## HfO2 with a Pd3Tc metal gate
ML-r2SCAN results
remark: a learned potential made the glass
work of separation W_sep without relaxation: 1.36 J/m^2

## monolayer GaSe on TiTe2
ML-r²SCAN+rVV10 with HSE06 band edges results
remark: this method failed a lab check
electron Schottky barrier: 1.58 eV

## CuBa2Se3 [Pnma, orthorhombic], neutral Se monovacancy, Se-rich chemical potentials
ML-r2SCAN results
ΔEf: 1.04 eV

## PdCd2I8 [C2/m, monoclinic]
ML-r²SCAN+rVV10 results
me*: 1.05 mₑ

## c-BN (001) contacted by VIr
ML-r²SCAN with HSE06 band edges results
remark: this method failed a lab check
electron Schottky barrier: 3.39 eV

## NiVSr4F12 [P21/c, monoclinic]
ML-r²SCAN+U results
remark: without LO-TO splitting
highest phonon wavenumber at q = 0 (without LO–TO splitting): 500 cm-1

## Cu2FeCd3Nb2O12 [P-1, triclinic]
ML-r²SCAN+U results
effective mass (holes): 3.9 mₑ

## CaGeO3 [R-3], interstitial O
ML-HSE06 results
remark: further charges may be stable
charge-state transition level (+1/0) referenced to the VBM: 1.30 eV